Estimates for ideal, clean interfaces

{"formula": "tetragonal PaAs2 (001)/hexagonal PtSn (10-10)", "xc": "ML-estimated r²SCAN+rVV10", "work of separation [J/m²]": 1.07}